Estimated by a model fitted to DFT

At the ML-predicted hybrid DFT (HSE06) level, the oxygen–beryllium complex (O_i–Be_C) in 4H-carborundum (remark: shallow levels aren't counted) shows a (+/0) defect level below the bottom of the conduction band of 2.55 eV. At the surrogate hybrid DFT (HSE06) level, the lithium–arsenic complex (Li_i–As_Si) in α-quartz silicon(IV) oxide (remark: shallow levels aren't counted) shows a (0/2−) defect level below the bottom of the conduction band of 0.49 eV.